Values estimated by a neural network for known or invented materials

When Au5InSi (space group C2/m) is calculated with ML-DFT-PBEsol, the E_f is -0.09 eV/atom.
When orthorhombic Cs2KCoCl6 (space group Immm, #71) is calculated with ML-r²SCAN+U+rVV10, the E_f is -1.71 eV/atom.